These calculated values have been blurred a little, so none is exact

We ran approximate HSE06 on Sn substituting for In next to a vacant O site in bixbyite In2O3 and found that its +3/+1 charge-state transition energy above the VBM is 1.98 eV.
When nitrogen migration by the vacancy mechanism in GeO2 in P42/mnm (rutile, on O's site, paired with a vacancy of O, charge +1) is calculated with approximate r2SCAN, the migration enthalpy (in all three dimensions) is 2.37 eV.
We ran approximate HSE06 on a complex of C in place of one O atom and a C atom occupying an O site in sapphire (Al2O3) (remark: a level of C_O–C_O may be missing) and found that its (+1/0) level measured from the valence band maximum is 4.28 eV.
When the La_Hf-Nb_Hf pair in monoclinic HfO2 in P21/c is calculated with approximate HSE06, the complex binding energy for total charge -1 is 0.56 eV.
When Pt migration by the interstitial mechanism in LiTaO3 in R3c (rhombohedral, charge 0) is calculated with approximate HSE06, the activation energy for migration (along [2 1 1]) is 0.39 eV.
When a complex of Sn on the Si sublattice and the K interstitial at nearest-neighbour separation in alpha-quartz SiO2 in P3221 is calculated with approximate HSE06 (remark: the host may rearrange around Sn_Si–K_i(0)), the charge-neutral pair binding energy is 2.98 eV.
When one Ge atom in place of a host Ga atom adjacent to one Al atom in place of a host Ga atom in wurtzite GaN is calculated with approximate HSE06, the association energy for Al_Ga(0) + Ge_Ga(+1) → Al_Ga–Ge_Ga(+1) is -0.22 eV.
We ran approximate HSE06 on the nearest-neighbour pair of a single C interstitial and the Ge-on-Si substitution in 4H-SiC in P63mc and found that its neutral-state association energy is -0.4 eV.
When Al on Zr's site next to Ti on Hf's site in Hf0.5Zr0.5O2 in hafnia's polar orthorhombic form, with Hf and Zr in alternate (001) planes is calculated with approximate HSE06 (remark: the host may rearrange around Al_Zr–Ti_Hf(+1); the host may rearrange around Al_Zr–Ti_Hf(+2)), the ε(+2/+1) − E_V is 0.06 eV.
We ran approximate HSE06 on one Re atom in place of a host W atom adjacent to one Cl atom in place of a host Se atom in 2H-WSe2 (remark: the donor level of Re_W is probably too deep) and found that its E_B (neutral) is 1.12 eV.
When nitrogen substituting for arsenic next to a H_i interstitial in zinc-blende GaAs is calculated with approximate HSE06, the transition level below conduction band (+1/0) is 0.64 eV.
When Al occupying one Ge site directly beside a single Al atom replacing Ge in germanium is calculated with approximate HSE06, the transition level above valence band (-1/-2) is 0.22 eV.
We ran approximate HSE06 on substitutional Al on the Zr site in the first coordination shell of Ga substituting for Zr in monoclinic ZrO2 (remark: the host may rearrange around Al_Zr–Ga_Zr(+2); the host may rearrange around Al_Zr–Ga_Zr(+1)) and found that its +2/+1 transition level relative to the CBM (downward) is 5.24 eV.
We ran approximate HSE06 on the Bi-on-Si substitution directly beside one Bi atom in place of a host Si atom in silicon and found that its transition level above valence band (+1/0) is 0.88 eV.
When C on N's site next to C on N's site in β-Si3N4 is calculated with approximate HSE06, the binding energy (positive if they attract) (between neutral defects) is 2.07 eV.
When Be on Ga's site next to Te on As's site in CuAu-I ordered InGaAs2 in P-4m2 (an ordered alloy) is calculated with approximate HSE06, the stabilization energy of the pair in Be_Ga(-1) + Te_As(+1) → Be_Ga–Te_As(0) is 0.55 eV.
When Ca(i) in the +2 charge state in AlAs (zinc-blende) is calculated with approximate r2SCAN, the migration enthalpy (in all three dimensions) is 1.96 eV.
We ran approximate r2SCAN on interstitial Mo in the +1 charge state in CdTe in F-43m (zinc-blende, unpaired electrons: 5) and found that its rate-limiting migration barrier (in all three dimensions) is 0.54 eV.
When a Si_Ga substitution next to the phosphorus vacancy in zinc-blende GaP is calculated with approximate HSE06 (remark: Si_Ga–v_P can rearrange into a lower defect), the location of ε(+2/0) above the valence band edge is 1.16 eV.
When a complex of iron at a gallium site and sulfur replacing an oxygen atom in β-Ga2O3 is calculated with approximate HSE06, the complex binding energy for total charge 0 is 0.51 eV.
We ran approximate HSE06 on Hf on Y's site next to a vacancy of O in cubic Y2O3 and found that its +3/+2 charge-state transition energy above the VBM is 3.09 eV.
When Zr on the Ti site paired with a Ti vacancy in TiSi2 in Fddd (C54) is calculated with approximate r2SCAN, the long-range migration barrier (in all three dimensions) is 4.25 eV.
When a missing Ga atom beside a Li_Zn substitution in crystalline InGaZnO4, with Ga and Zn ordered in rows is calculated with approximate HSE06 (remark: Li_Zn–v_Ga(-3) can rearrange into a lower defect; Li_Zn–v_Ga can rearrange into a lower defect; v_Ga(-2) can rearrange into a lower defect; v_Ga can rearrange into a lower defect), the binding energy (positive if they attract) (Li_Zn(-1) + v_Ga(-2) → Li_Zn–v_Ga(-3)) is -0.31 eV.
We ran approximate r2SCAN on interstitial F atoms carrying total charge -1 in GaSb in F-43m (zinc-blende) and found that its long-range migration barrier (in all three dimensions) is 0.4 eV.
We ran approximate r2SCAN on vacancy-mediated Ru_Mo (V_Mo partner) in Mo (bcc) and found that its diffusion barrier (in all three dimensions) is 0.86 eV.
We ran approximate HSE06 on Ga on Zn's site next to Sn on Zn's site in wurtzite ZnO and found that its binding energy for all-neutral constituents is 0.61 eV.
We ran approximate HSE06 on substitutional silicon on the lanthanum sublattice next to yttrium at a lanthanum site in hexagonal La2O3 and found that its binding energy (positive if they attract) (between neutral defects) is 0.31 eV.
We ran approximate r2SCAN on Pd migration by the interstitial mechanism in SiGe in F-43m (ordered zinc-blende, charge 0) and found that its migration barrier (in all three dimensions) is 0.37 eV.
We ran approximate HSE06 on Ti occupying one Al site directly beside an extra H atom between lattice sites in wurtzite AlN and found that its energy gain upon Ti_Al(-1) + H_i(-1) → Ti_Al–H_i(-2) is 0.04 eV.
When the Si_Al-V_La complex in rhombohedral LaAlO3 is calculated with approximate HSE06 (remark: the host may rearrange around Si_Al–v_La(+1); the host may rearrange around Si_Al–v_La(0)), the E(+1/0) − E_VBM is 0.53 eV.
We ran approximate r2SCAN on copper migration by the interstitial mechanism in Y3Al5O12 in Ia-3d (garnet, charge +2, unpaired electrons: 1) and found that its migration energy (along [1 -1 -1]) is 0.17 eV.
We ran approximate HSE06 on the nearest-neighbour configuration of a vacant Ca site and a vacancy on the Ca sublattice in α-CaF2 (remark: v_Ca–v_Ca(-3) may not be converged; v_Ca–v_Ca(-4) may not be converged) and found that its position of the -3/-4 level above the VBM is 3.77 eV.